Estimates, from a fitted model

For each compound: ML-estimated band gap [eV]; ML-estimated characteristic Debye temperature [K]; ML-estimated volume per atom V₀ [Å³/atom]; ML-estimated Young modulus [GPa]
Br₉K₃Tb₂ 4.67, 142, 34.0, 19.9
BiFeO₉S₃ 2.61, 315, 13.85, 57
LaOB₀.₂Bi₀.₈S₂ 1.30, 228, 21.9, 67
CaZnGeSe4 2.28, 230, 25.4, 49.2
Si0.1Ge0.9Se2 2.25, 186, 27.5, 32.2
Br₃Hg₄N₂ 2.00, 123, 24.3, 34.8
Ni₀.₂Zn₂.₈N₂ 1.54, 424, 11.52, 165
BaLiSbSe₄ 1.80, 173, 29.1, 30.2
Al₂CuLiSe₄ 3.08, 286, 22.1, 64
AlCsTe₂ (C2/c) 2.72, 114, 40.2, 15.5
SnIn₀.₈₅Al₀.₁₅SbS₄ 1.65, 217, 24.7, 40.7
Li1.9Cu0.1CdSnS4 2.53, 274, 22.5, 44.2
Li₄Si₃Sn₄ 0.56, 314, 20.2, 68
BaSmKS3 3.46, 253, 28.7, 61
AgLuSiSe4 2.22, 196, 24.1, 52
ZrRbLiSe3 (Cmcm) 1.56, 204, 26.2, 44.0